Estimated by a model fitted to DFT

Compound & Functional & Remark & Work of separation [J/m²] \\
\hline
film of Pd$_4$S (001) on NaLuS$_2$ (0001) & ML-predicted r2SCAN+rVV10 & this method failed a lab check: work of separation & 0.98 \\
film of ZrRh$_3$ (111) on HoRh (111) & ML-predicted r2SCAN+rVV10 & - & 3.61 \\
film of LuRh$_2$ (110) on Ti$_2$O (0001) & ML-predicted r2SCAN+rVV10 & - & 5.29 \\
R3m NiS(11-20) on R-3c AlF3(11-20) & ML-predicted r2SCAN+rVV10 & this method failed a lab check: work of separation & 0.29 \\
film of Ti$_3$Ge (110) on Au (110) & ML-predicted r2SCAN+rVV10 & - & 3.18 \\
P-3m1 Ba3MgNb2O9(01-11) on Pa-3 PtP2(100) & ML-predicted r2SCAN+rVV10 & - & 1.17 \\
film of MgAg (100) on NbB (010) & ML-predicted r2SCAN+rVV10 & - & 3.46 \\
Pnma Pt2Ge3(001) on P63/m Nb3S4(11-20) & ML-predicted r2SCAN+rVV10 & - & 1.45 \\
film of V$_3$Sb (110) on Sc$_2$O$_3$ (110) & ML-predicted r2SCAN+rVV10 & this method failed a lab check: work of separation & 2.51 \\
film of Ru (10$\bar{1}$0) on CuTe (001) & ML-predicted r2SCAN+rVV10 & - & 2.01 \\
film of Mo (110) on Zr$_3$O (0001) & ML-predicted r2SCAN+rVV10 & - & 4.64 \\
film of AuZn (100) on ThRh$_3$ (110) & ML-predicted r2SCAN+rVV10 & - & 3.83 \\